Rough figures, taken from calculations and perturbed at random

We ran approximate HSE on magnesium on the hafnium site complexed with strontium on the hafnium site in monoclinic HfO2 [P2_1/c] (remark: the host may rearrange around Mg_Hf–Sr_Hf(-2)) and found that its binding energy (energy cost of separating the pair) for Mg_Hf^0 + Sr_Hf^2- → (Mg_Hf-Sr_Hf)^2- is 1.3 eV.